amorphous Nb51La49 oxide; ML-r2SCAN+rVV10 (remark: a learned potential made the glass); mass per unit volume 5.50 g cm⁻³
a-Al2O3–crystalline Ta3WN4 interface, with 7 O/nm² at the interface; ML-DFT-r2SCAN (remark: a learned potential made the glass); W_sep (unrelaxed) 3.61 J m-2
Bi(0001) on IrO2(100) (rutile structure); ML-r2SCAN+rVV10 (remark: this method failed a lab check); work of separation (WoS) 1.43 J m-2
In in the Al matrix (T = 900 K); ML-DFT-r2SCAN; free energy change per solute atom on segregation from the bulk to grain boundaries -0.49 eV
C30H30Dy2N2O16 (P-1, no. 2); ML-r2SCAN+rVV10; incompressibility 21.6 GPa
Ni(001) on LiCl(001) (rock salt structure); ML-r2SCAN+rVV10 (remark: this method failed a lab check); work of separation (WoS) 0.56 J m-2
AlAs1−xPx (x = 0.9375)/In0.125Ga0.875As0.5P0.5 interface on a (001) GaAs substrate; ML-HSE06 + SOC (remark: this method failed a lab check); band offset CBM(In0.125Ga0.875As0.5P0.5) − CBM(AlAs0.0625P0.9375) 0.45 eV
Ir(111)/Si2N2O(010) (sinoite type) interface; ML-r2SCAN+rVV10 (remark: this method failed a lab check); work of separation (WoS) 2.29 J m-2
V7BTi4 (Immm), (103) surface; ML-r2SCAN+rVV10; surface energy 2.63 J m-2
Sr6Tb4Zn21Pt4 (P4/mmm, no. 123); ML-r2SCAN, from the Fermi surface; mean plasma frequency 2.94 eV
MgAl (P4/mmm); ML-DFT-r2SCAN; Drude plasma frequency calculated with r2SCAN 9.51 eV
Ti3In2Ga (P4/mmm); ML-DFT-r2SCAN; shear modulus μ 67 GPa
Sr4ZrNb3Ge8 (R-3m, no. 166); ML-DFT-r2SCAN; plasma frequency ω_p 2.32 eV
Y2SiTe (R-3m); ML-r2SCAN+rVV10; estimated bandgap 0.00 eV
BaNbSbO6 (P-31c, no. 163), Rh at the O position; ML-DFT-HSE06 (remark: further charges may be stable); acceptor ionization energy (0/-1) 3.10 eV
SrF2(111)/NaF(100) heterostructure; ML-r2SCAN+rVV10 with HSE06 band edges; band offset VBM(SrF2) − VBM(NaF) -0.31 eV